Estimates for ideal, clean interfaces

1. delafossite PtCoO2(0001)/hexagonal GaN(10-10): ML-predicted r²SCAN+rVV10 (remark: this method failed a lab check: work of separation) separation work 3.65 J/m^2
2. Ce(001)/Sr-ended cubic perovskite-structured SrVO3(001) stack: ML-predicted r²SCAN+rVV10 (remark: this method has passed no lab check, and failed one on pairs that react) ideal work of separation (W_sep) 1.68 J/m^2